Machine-learning estimates, not calculations

ML-HSE06 predicts that a defect pair of sulfur replacing oxygen and sodium replacing hafnium in monoclinic HfO2 in P21/c, monoclinic has a binding energy Eb for Na_Hf′′′ + S_O^× -> (Na_Hf–S_O)′′′ (isolated defects minus complex) of 0.8 eV.